Output of a DFT surrogate.

| Crystal | Symmetry | Theory | r2SCAN-calculated gap including spin-orbit effects [eV] |
|---|---|---|---|
| Y2SiGe3Mo2O17 | P21/c | ML-r2SCAN with spin–orbit coupling | 3.21 |